Estimates from a network trained on simulations for real and hypothetical materials (not simulated directly).

According to ML-r²SCAN, PrAu9Zn3 in C2/m (remark: 4f levels left out) has a predicted VBM–CBM gap of 0.00 eV.
According to ML-r²SCAN, PrNdF6 in C2 (remark: 4f levels left out) has a predicted VBM–CBM gap of 7.71 eV.
At the ML-r²SCAN level, NiPdPtAl in I-4m2 shows a predicted VBM–CBM gap of 0.00 eV.
At the ML-r2SCAN+rVV10 level, NaOH·H2O in C2/m shows a predicted VBM–CBM gap of 4.84 eV.